1. Ho$_{0.8}$Ta$_{0.2}$O$_{1.7}$/4H-SiC: ML-r²SCAN with hybrid band edges (remark: a learned potential made the glass; this method failed a lab check; 4f levels left out) CBM of Ho$_{0.8}$Ta$_{0.2}$O$_{1.7}$ relative to 4H-SiC 0.2 eV